Surrogate-model predictions for materials that may not exist (not simulated directly):

F-43m ScPtSb(110) on Fm-3m SrF2(110) | ML-r²SCAN+rVV10 with HSE06 band edges | valence offset (film less substrate): 6.85 eV
I-42d ZnGeAs2(101) on Fm-3m HfO2(111) | ML-r²SCAN+rVV10 with HSE06 band edges | valence offset (film less substrate): 3.31 eV
film of Cu₂CdSnTe₄ (101) (I-42m) on MoS₂ (0001) (R3m) | ML-r²SCAN+rVV10 with HSE06 band edges | valence offset (film less substrate): 0.58 eV
film of Ba₃In₂O₆ (001) (I4/mmm) on AgGaTe₂ (101) (I-42d) | ML-r²SCAN+rVV10 with HSE06 band edges | valence offset (film less substrate): -1.51 eV